Predictions of a model fitted to DFT for known or invented materials.

| Crystal | Symmetry | Case | Functional | Remark | Result |
|---|---|---|---|---|---|
| C18H6F6K2O4 | P21/c | V_O | ML-r2SCAN+rVV10 with HSE06 band edges | further charges may be stable | (-/0) acceptor level above the valence band 3.76 eV |
| Be2TiO4 | I4/mmm | interstitial Ti | ML-r2SCAN with HSE06 band edges | further charges may be stable | (-/0) acceptor level above the valence band 3.59 eV |
| Cu2NiGeS4 | C2 | - | ML-r2SCAN+rVV10 | without LO-TO splitting | highest optical phonon frequency at Γ 381 cm^-1 |
| crystalline MoTaN2/a-HfO2 interface, interfacial oxygen 7 nm⁻² | - | - | ML-DFT-r2SCAN | a learned potential made the glass; this method failed a lab check | metal gate effective work function 5.15 eV |
| hexagonal Ti (10-11)/monoclinic InTaO4 (110) stack | - | - | ML-r2SCAN+rVV10 | this method failed a lab check | ideal work of separation 4.14 J/m² |
| Sc2RuGa3 | P-6 | - | ML-DFT-r2SCAN | - | Drude plasma energy ħΩ_p 2.96 eV |
| Al2Fe2B4W3O21 | Cc | - | ML-r2SCAN+U | - | hole eff. mass 7.4 m0 |
| Ni2In on Ga2AsSb(110) | - | - | ML-DFT-r2SCAN | - | interface energy E_int 0.20 J/m² |
| a-Si23.3B5.8Hf5.1O65.7 | - | - | ML-r2SCAN+rVV10 | a learned potential made the glass | Young's modulus 60 GPa |
| Ba5Tm2Sc3Cu5Te15 | Pm | at 300 K | ML-r2SCAN+rVV10 | - | κ_lat without phonon-isotope scattering 0.93 W/m-K |
| hafnium disulfide (HfS2) | Fd-3m | Cl_S, in the growth that favours it most | ML-r2SCAN with HSE06 band edges | further charges may be stable | defect formation enthalpy with the Fermi energy at midgap -0.87 eV |
| AlGaSb2 (001) with a Zn overlayer | - | - | ML-r2SCAN with HSE06 band edges | this method failed a lab check | electron barrier height 0.56 eV |
| CaAu2Ga2 | I4/mmm | - | ML-DFT-r2SCAN | - | predicted VBM–CBM gap 0.00 eV |
| NiAl (110)/In2O3 (01−12) (corundum structure) interface | - | - | ML-r2SCAN+rVV10 with HSE06 band edges | - | electron barrier height -0.38 eV |
| KMn3O6 | P-4n2 | - | ML-DFT-r2SCAN | without LO-TO splitting | highest optical phonon frequency at Γ 738 cm^-1 |
| ZnO (0001) with an Ir overlayer | - | - | ML-r2SCAN with HSE06 band edges | this method failed a lab check | electron barrier height 1.10 eV |
| amorphous As25Se44S25Te6 | - | - | ML-r2SCAN+rVV10 | a learned potential made the glass | Young's modulus 13.6 GPa |
| Lu5InS9 | P-1 | S vacancy | ML-r2SCAN with HSE06 band edges | further charges may be stable | (0/+) donor level above the valence band 2.11 eV |
| Ni(111) on CeO2(110) (fluorite structure) | - | - | ML-r2SCAN+rVV10 with HSE06 band edges | - | electron barrier height 0.90 eV |
| amorphous Co50Fe33B17 | - | - | ML-DFT-r2SCAN | a learned potential made the glass | per-atom formation energy 0.02 eV per atom |
| Sc2AlAs3 | I-4m2 | paired Al-on-Sc and Sc-on-Al antisites, charge: 0 | ML-r2SCAN+rVV10 | - | defect formation energy E_form of a closely spaced antisite pair 0.97 eV |
| SrMnAsF | P4/nmm | - | ML-DFT-HSE06 | - | electronic part of the relative permittivity (εel) 6.27 |
| CrSiO3 | Pnma | - | ML-r2SCAN+rVV10 | - | hole eff. mass 8.4 m0 |
| Mg3MnS4 | P-43m | V_S^×, S-rich | ML-DFT-r2SCAN | - | formation enthalpy 4.74 eV |
| CaZrV2O8 | I-4m2 | H_i | ML-DFT-HSE06 | further charges may be stable | (0/+) donor level above the valence band 3.01 eV |
| amorphous Ta41Ge38Ti21 oxide | - | - | ML-r2SCAN with HSE06's shift | a learned potential made the glass; this method failed a lab check | predicted Tauc bandgap Eg 4.59 eV |
| Zr2Ni2Ge | P4/mbm | neutral Ni vacancy, Ni-rich | ML-DFT-r2SCAN | - | formation enthalpy 1.06 eV |
| FeInScS3 | P21/m | - | ML-DFT-HSE06 | - | electronic part of the relative permittivity (εel) 8.1 |
| LaBi2SbO7 | P-3 | - | ML-DFT-r2SCAN | - | conduction-band effective mass 0.82 m0 |
| loellingite FeAs2 (010) on cubic Ge (110) | - | - | ML-r2SCAN+rVV10 with HSE06 band edges | - | valence band offset Ev(film) − Ev(substrate) -1.07 eV |
| monoclinic CaGa4O7 (100) on cubic BaSnO3 (100) | - | - | ML-r2SCAN+rVV10 with HSE06 band edges | - | valence band offset Ev(film) − Ev(substrate) 0.03 eV |
| I4/m Hf5Te4(110) on Fm-3m NiO(100) | - | - | ML-r2SCAN+rVV10 with HSE06 band edges | this method failed a lab check | electron barrier height 2.14 eV |